Estimates, from a fitted model

Columns: ML-estimated Debye temperature [kelvin]; ML-estimated polycrystalline bulk modulus [GPa]; ML-estimated heat conductivity [W/(m K)]
ScCrS3 = 378 69 2.6
Cd$_{3}$Te$_{6}$Sn$_{2}$ = 150 26.8 0.79
MgY$_{4}$Al (#216) = 264 51 2.0
Ge2Al = 320 67 31
Ca$_{5}$MnNi$_{6}$As$_{8}$ = 271 68 10
Re$_{0.35}$Fe$_{0.65}$ = 443 261 20
DySb$_{2}$Co = 267 88 14
NdBiSeSO = 217 67 1.2
SmAuCu = 201 86 21
Pr2Zn2Ir2S9 = 297 87 2.0
Eu0.1Sr0.9Pd3Ge = 224 98 16
Ni0.18Pt0.82 = 267 266 56
Pb$_{1.56}$Bi$_{0.44}$Pd (#140) = 156 72 16
Ba$_{0.2}$F$_{0.8}$Zn$_{13}$ = 322 77 35
Hg2Al2Se5 = 180 40.1 0.9
CdNa$_{2}$SnS$_{2}$Se$_{2}$ (#154) = 180 27.3 1.3
Ca$_{0.9}$Ba$_{0.1}$Cu$_{1.86}$P$_{2}$ (#139) = 341 82 19
TaBiS$_{2}$ = 167 69 9
Hf$_{0.73}$Zr$_{0.27}$Ga$_{2}$ = 340 109 20
Sc$_{1.83}$La$_{0.17}$S$_{3}$ = 394 77 2.2
Yb2ZrCl10 = 174 16.0 0.9
Re$_{4}$Te = 240 173 13
Cu3Sb = 262 101 39
MgP = 462 62 3.6
ZrTiVMoPd = 308 158 15
CaSr3SiO6 (R-3c) = 444 95 1.5
Lu2Mg3As5 = 275 62 2.6
Rb$_{2}$InO$_{2}$ = 216 39.4 1.7
Mn2AlSi (P63/mmc) = 561 123 13
AlPtAu$_{2}$ (#225) = 174 189 26
Zn$_{2}$Os$_{2}$O$_{7}$ (#227) = 477 196 5.7
FeAg$_{2}$ (#227) = 240 105 47